formula	symmetry	functional	total (electronic + ionic) dielectric constant
WF4	No. 2	ML-r2SCAN+U+rVV10 and HSE06	5.91
FrFe2Cl7	No. 13	ML-r2SCAN+U+rVV10 and HSE06	5.82
Ba2Sr4C9	No. 12	ML-DFT-r2SCAN	19.5
Sr4P2IBr	No. 166	ML-r2SCAN and r2SCAN+rVV10	11.2
MgNiNb4O12	C2/c	ML-r2SCAN+U and HSE06	21.2
trigonal K2GeF6	-	ML-DFT-r2SCAN	6.28
Sr2MgSiF2	No. 194	ML-DFT-r2SCAN	18.4
Y3Nb4BiO16	No. 7	ML-r2SCANh	39.7